Machine-learning estimates, not calculations

| Formula | Method | Remark | Result |
|---|---|---|---|
| BiTaO<sub>4</sub> (110) [Pnna] on a GaN (10-10) [P6<sub>3</sub>mc] substrate | ML-estimated r²SCAN+rVV10 | - | work of separation per unit area 1.5 J/m2 |
| Pd (111)–NiGe (011) interface | ML-estimated r²SCAN+rVV10 | this method has passed no lab check, and failed one on pairs that react | interface separation energy 3.4 J/m2 |
| Fd-3m ZrMo2(111) on Pnma SnSe(100) | ML-estimated r²SCAN+rVV10 | this method failed a lab check: work of separation | work of separation per unit area 3 J/m2 |
| CoSi<sub>2</sub> (110) [Fm-3m] on a VTc (110) [Pm-3m] substrate | ML-estimated r²SCAN+rVV10 | - | work of separation per unit area 4.8 J/m2 |
| Sn (100)–Li<sub>3</sub>PO<sub>4</sub> (010) interface | ML-estimated r²SCAN+rVV10 | this method failed a lab check: a work of adhesion's change between two substrates | interface separation energy 0.3 J/m2 |
| Fm-3m TbAs(100) on P21/c Ag2SiS3(001) | ML-estimated r²SCAN+rVV10 | this method failed a lab check: work of separation | work of separation per unit area 0.7 J/m2 |
| AlP (110) [F-43m] on a ZnGeP<sub>2</sub> (110) [I-42d] substrate | ML-estimated r²SCAN+rVV10 | - | work of separation per unit area 2.2 J/m2 |
| TaB<sub>2</sub> (10-11) [P6/mmm] on a BaH<sub>2</sub> (100) [Pnma] substrate | ML-estimated r²SCAN+rVV10 | this method failed a lab check: work of separation | work of separation per unit area 1.7 J/m2 |